rhombohedral NaInSe2(11-20)/cubic Ge(110), coincidence cell 3
functional: ML-r2SCAN+rVV10 with HSE06 band edges
valence band offset (NaInSe2 relative to Ge): -1.92 eV

skutterudite IrAs3(100)/orthorhombic AlGaN2(100) [wurtzite (11-20)]
functional: ML-r2SCAN+rVV10 with HSE06 band edges
valence band offset (IrAs3 relative to AlGaN2): 2.81 eV

orthorhombic RuP2(010)/orthorhombic MoO3(100)
functional: ML-r2SCAN+rVV10 with HSE06 band edges
valence band offset (RuP2 relative to MoO3): 1.98 eV

cubic CsPbF3(110)/tetragonal CuGaS2(110), coincidence cell 2
functional: ML-r2SCAN+rVV10 with HSE06 band edges
valence band offset (CsPbF3 relative to CuGaS2): -0.52 eV

cubic Rb2PbCl6(111)/hexagonal MoSe2(0001)
functional: ML-r2SCAN+rVV10 with HSE06 band edges
valence band offset (Rb2PbCl6 relative to MoSe2): -2.00 eV

F-43m AlAs(110) on F-43m AlSb(100)
functional: ML-r2SCAN+rVV10 with HSE06 band edges
valence band offset (AlAs relative to AlSb): -0.65 eV

orthorhombic Ca2SiO4(010)/tetragonal TeO2(100)
functional: ML-r2SCAN+rVV10 with HSE06 band edges
valence band offset (Ca2SiO4 relative to TeO2): -0.38 eV

trigonal BaZnO2(01-12)/monoclinic ZrO2(110)
functional: ML-r2SCAN+rVV10 with HSE06 band edges
valence band offset (BaZnO2 relative to ZrO2): 0.49 eV